Values estimated by a neural network for known or invented materials.

We ran ML-HSE06 on a learned potential's paths on Zn(i) diffusion in Se3TeZn4 in P-43m, cubic (ion charge: 2, path: the easiest) and found that its migration barrier Em is 0.5 eV. We ran ML-HSE06 on a learned potential's paths on N(i) diffusion in BiCa3N in Pm-3m, cubic (path: the easiest) and found that its migration barrier Em is 0.9 eV. When Mn(i) diffusion in Al3GeMn4 in Pmmm, orthorhombic (path: the easiest) is calculated with ML-r2SCAN on a learned potential's paths, the migration barrier Em is 0.5 eV. When P vacancy diffusion in P2Se3 in R-3m, rhombohedral (ion charge: 3, path: the easiest) is calculated with ML-HSE06 on a learned potential's paths, the migration barrier Em is 0.9 eV. When O vacancy diffusion in La2O7Ti2 in Fd-3m, cubic (ion charge: -2, path: the easiest) is calculated with ML-HSE06 on a learned potential's paths, the migration barrier Em is 0.4 eV. We ran ML-HSE06 on a learned potential's paths on Se vacancy diffusion in Cs2SeSnTe2 in C2/m, monoclinic (path: the easiest) and found that its migration barrier Em is 0.7 eV. When O vacancy diffusion in BaGe2LaO6 in P4/mmm, tetragonal (path: the easiest) is calculated with ML-r2SCAN+U on a learned potential's paths, the migration barrier Em is 1.0 eV. We ran ML-HSE06 on a learned potential's paths on Sn vacancy diffusion in Bi2EuGeNa10Sn13 in P21/c, monoclinic (ion charge: 2, path: the easiest) and found that its migration barrier Em is 0.7 eV.